ML estimates for real and hypothetical materials.

ML-r2SCAN run on Pt2CaBa3O9 (P-3m1) finished: vibrational free energy (200 K) = 36.8 meV/atom
ML-r2SCAN run on Ba2Np2O7 (P21/m) finished: vibrational free energy (200 K) = 31.6 meV/atom
ML-r2SCAN+rVV10 run on Ga2SrRa2As4 (C2/m) finished: vibrational free energy (200 K) = -12.3 meV/atom
ML-r2SCAN run on AgNaKC2N3 (Pnma) finished: vibrational free energy (200 K) = 56.8 meV/atom
ML-r2SCAN run on Rh2PtSm2Ca2Ba6O16 (C2/c) finished: vibrational free energy (200 K) = 35.1 meV/atom
ML-r2SCAN run on La(HCO2)3 (R3m) finished: vibrational free energy (200 K) = 143.3 meV/atom
ML-r2SCAN+U run on Mo2Pb3O8 (C2) finished: vibrational free energy (200 K) = 32.9 meV/atom
ML-r2SCAN run on ZnGa4O7 (Cmcm) finished: vibrational free energy (200 K) = 57.6 meV/atom
ML-r2SCAN+U run on CuMoO4 (I-4m2) finished: vibrational free energy (200 K) = 57.0 meV/atom
ML-r2SCAN run on RhCoBaGe2 (P-4m2) finished: vibrational free energy (200 K) = 3.5 meV/atom
ML-r2SCAN+rVV10 run on FeGa7Zn3Sb14 (F-43m) finished: vibrational free energy (200 K) = -7.4 meV/atom
ML-r2SCAN run on RbGa(TeO3)2 (C2/c) finished: vibrational free energy (200 K) = 38.7 meV/atom